Estimates from a network trained on simulations for possibly hypothetical materials (not first-principles results)

When tetragonal SbCrSnO6 (space group P4_2nm) is calculated with ML-DFT-r2SCAN, the longitudinal speed of sound is 7.6 km s⁻¹.